Machine-learning estimates, not calculations

Within surrogate r²SCAN+rVV10, orthorhombic Cu3Sn(100)/tetragonal Mo5Si3(110) is found to have a work of separation of 3.1 J/m^2. Within surrogate r²SCAN+rVV10, cubic BAs(110)/rhombohedral LaAlO3(10-14) is found to have a work of separation of 1.3 J/m^2. Within surrogate r²SCAN+rVV10, hexagonal Ba4Ta2O9(0001)/rhombohedral NiBr2(0001) is found to have a work of separation of 0.3 J/m^2. Within surrogate r²SCAN+rVV10, R-3m MoB2(10-11) on Cmcm Fe3Al2Si4(021) is found to have a work of separation of 4.4 J/m^2.